Machine-learning estimates, not calculations

Calculations on a Cl_i interstitial paired with an oxygen atom at an interstitial site in zinc-blende GaP with ML-estimated HSE06 yield a fixed-charge binding energy for Cl_i(-1) + O_i(0) → Cl_i–O_i(-1) of 0.5 eV.